# Predictions of a model fitted to DFT for real and hypothetical materials (not calculations)

| formula | symmetry | theory | estimated bandgap energy [eV] |
|---|---|---|---|
| GaPd4Al5 | R-3m, #166 | ML-r2SCAN | 0.00 |
| Sc5Nb3Ag3Ge4S17 | P-3m1, #164 | ML-r2SCAN+rVV10 | 0.00 |
| Ni30Bi3Sb2O5 | Pbam | ML-r2SCAN | 0.00 |
| BaSrIn2 | Fm-3m, #225 | ML-r2SCAN | 0.00 |